# Neural-network predictions (not simulated directly)

Q: What does ML-r2SCAN+rVV10 give for BiRbCl<sub>4</sub> (space group P2/c)?
A: The c-axis electron effective mass is 1.47 m₀.

Q: What does ML-r²SCAN give for ScTa5Al14V7Ru13 (space group Cmmm)?
A: The reflectance at 650 nm is 53.8 %.

Task: estimate the ML-r2SCAN+U result for Fe<sub>2</sub>As<sub>2</sub>O<sub>7</sub> (space group C2/m).
Answer: magnetic polarization J 0.002 T

Task: estimate the ML-r²SCAN result for MoMnCoSi (space group F-43m).
Answer: wavelength at the reflectance minimum 518 nm

Q: What does ML-r²SCAN give for RaSeO<sub>4</sub> (space group Pnma)?
A: The cohesion energy is 4.36 eV/atom.

Task: estimate the ML-r²SCAN result for TlGdH<sub>2</sub>O<sub>4</sub> (space group R-3m).
Answer: magnetic polarization J 0.005 T

Task: estimate the ML-r2SCAN+U result for FeCuSc<sub>2</sub>O<sub>5</sub> (space group R3m).
Answer: min(E<sub>non</sub>-FM) − E<sub>FM</sub> -203 meV per magnetic atom

Task: estimate the ML-r2SCAN+rVV10 result for YNaRbBr<sub>5</sub> (space group C2/c).
Answer: estimated E<sub>g</sub>^dir 4.60 eV

Task: estimate the ML-r2SCAN with HSE06 band edges result for C<sub>O</sub> in Cd<sub>3</sub>MgO<sub>4</sub> (space group P-43m) (in the growth that favours it most) (remark: further charges may be stable).
Answer: formation energy in the +2 charge state with the Fermi level at the valence band maximum 1.96 eV

Q: What does ML-r²SCAN give for Ag<sub>17</sub>Cu<sub>23</sub> (space group P1)?
A: The 400–700 nm absorption cross section per volume of a sphere in water in the small-particle limit is 31.3 μm²/μm³.

Q: What does ML-r²SCAN give for Zr6RuBi2 (space group P-62m)?
A: The C44 is 68.0 GPa.

Task: estimate the ML-r²SCAN result for RuTi<sub>2</sub>Si<sub>2</sub> (space group P2<sub>1</sub>/m).
Answer: bulk modulus −V(∂P/∂V) 178 GPa

Task: estimate the ML-r2SCAN shifted to the HSE06 gap result for As<sub>3</sub>O<sub>2</sub>F<sub>5</sub> (space group Pnma).
Answer: 589 nm birefringence 0.084

Q: What does ML-r2SCAN+rVV10 give for BeZr4U2Br12 (space group P-1)?
A: The net magnetic moment μ is 0.001 μB/atom.

Task: estimate the ML-r²SCAN result for Au<sub>3</sub>Ca (space group I4/mmm).
Answer: imaginary part of the dielectric constant due to interband transitions at 5 eV 5.73

Q: What does ML-r²SCAN give for Rh<sub>6</sub>Zr<sub>2</sub>Mn (space group C2/m)?
A: The minimum unscreened plasma frequency is 2.50 eV.